A fitted model's guesses for possibly hypothetical materials (not calculations)

Task: estimate the ML-r²SCAN result for Mg2 Ni5 Si1 in I4/mmm, #139.
Answer: total DOS at the Fermi energy 0.545 per eV per atom

Q: What does ML-r²SCAN give for Mo5I4N3 in Cccm?
A: The total DOS at the Fermi energy is 0.241 per eV per atom.

Task: estimate the ML-r²SCAN result for Fe9 Ga10 Ta5 Ti1 in C2, #5.
Answer: total DOS at the Fermi energy 0.379 per eV per atom

Task: estimate the ML-r²SCAN result for Ga7 Ge1 Pd8 V16 in P4/nmm, #129.
Answer: total DOS at the Fermi energy 0.591 per eV per atom